Estimated by a model fitted to DFT

α-Al2O3, nearest-neighbor pair of an O vacancy and a Se atom occupying an O site by surrogate HSE06 → binding energy for Se_O(+1) + v_O(+2) → Se_O–v_O(+3) 0.29 eV